Neural-network predictions for real and hypothetical materials.

Calculations on a vanadium antisite on the Bi site in Ba₂BiV₃O₁₁ (P1̄) with ML-HSE (remark: further charges may be stable) yield a transition level above valence band (0/-1) of 3.31 eV.

Calculations on a N atom occupying a S lattice site (N_S) in InS (P6̄m2) with ML-DD-RSH-CAM (remark: further charges may be stable) yield a transition level above valence band (0/-1) of 1.00 eV.

With ML-HSE06+SOC, we obtain for the Si₀.₁₅₆₂₅Ge₀.₇₁₈₇₅Sn₀.₁₂₅/Si₀.₈₄₃₇₅Ge₀.₁₅₆₂₅ heterojunction on a (110) Si₀.₂₈₁₂₅Ge₀.₇₁₈₇₅ substrate (remark: this method failed a lab check) an electron barrier from the first layer into the second of -0.16 eV.

Calculations on Ba4Cu2O7 (P21/c) with ML-r²SCAN yield a mean electron mass of 5.8 electron masses.